Approximate values from a learned model for materials that may not exist (not calculations):

[ML-r2SCAN+rVV10] monoclinic GeKRbS₂Se (C2/m): hole mass = 1.83 m_e
[an ML model of the study of adsorption in HSE06 (starting from r2SCAN's structures)] monoclinic Ag₂As₂BaSr (001) surface (C2): adsorption energy of N by HSE06 = 1.58 eV
[ML-r²SCAN] tetragonal Pt₆TaV (P4/mmm): bulk modulus = 263 GPa
[ML-r²SCAN] triclinic CuHf₂O₁₄Te₂Y₂ (P1̄), neutral hafnium vacancy, Hf-rich limit: formation energy = 14.73 eV